Values estimated by a neural network.

According to ML-r2SCAN with hybrid band edges, the a-Zr$_{0.6}$Hf$_{0.4}$Se$_{1.22}$N$_{0.52}$/4H-SiC insulator-semiconductor interface (remark: a learned potential made the glass; this method failed a lab check) has a conduction-band offset ΔE$_c$ (Zr$_{0.6}$Hf$_{0.4}$Se$_{1.22}$N$_{0.52}$ relative to 4H-SiC) of -0.1 eV. At the ML-r2SCAN with hybrid band edges level, the a-Y$_{0.9}$Al$_{0.1}$Te$_{1.5}$/Ge insulator-semiconductor interface (remark: a learned potential made the glass; this method failed a lab check) shows a conduction-band offset ΔE$_c$ (Y$_{0.9}$Al$_{0.1}$Te$_{1.5}$ relative to Ge) of 1.6 eV. At the ML-r2SCAN with hybrid band edges level, amorphous Sn3N4 on InGaSb2 (remark: a learned potential made the glass; this method failed a lab check) shows a conduction-band offset ΔE$_c$ (Sn$_3$N$_4$ relative to InGaSb$_2$) of 0.1 eV. At the ML-r2SCAN with hybrid band edges level, amorphous Hf0.7Ge0.3O1.7 on monolayer WSe2 (remark: a learned potential made the glass; this method failed a lab check) shows a conduction-band offset ΔE$_c$ (Hf$_{0.7}$Ge$_{0.3}$O$_{1.7}$ relative to WSe$_2$) of 1.1 eV. At the ML-r2SCAN with hybrid band edges level, the a-Hf$_{0.9}$Ho$_{0.1}$O$_{1.95}$/4H-SiC insulator-semiconductor interface (remark: a learned potential made the glass; this method failed a lab check; 4f levels left out) shows a conduction-band offset ΔE$_c$ (Hf$_{0.9}$Ho$_{0.1}$O$_{1.95}$ relative to 4H-SiC) of 0.8 eV. According to ML-r2SCAN with hybrid band edges, amorphous MgN2 on InAlAs2 (remark: a learned potential made the glass; this method failed a lab check) has a conduction-band offset ΔE$_c$ (MgN$_2$ relative to InAlAs$_2$) of 1.3 eV. According to ML-r2SCAN with hybrid band edges, the a-B$_{0.8}$La$_{0.2}$O$_{1.5}$/ML MoSe$_2$ insulator-semiconductor interface (remark: a learned potential made the glass; this method failed a lab check) has a conduction-band offset ΔE$_c$ (B$_{0.8}$La$_{0.2}$O$_{1.5}$ relative to MoSe$_2$) of 3.0 eV. At the ML-r2SCAN with hybrid band edges level, the a-BeMgO$_3$/4H-SiC insulator-semiconductor interface (remark: a learned potential made the glass; this method failed a lab check) shows a conduction-band offset ΔE$_c$ (BeMgO$_3$ relative to 4H-SiC) of 1.2 eV.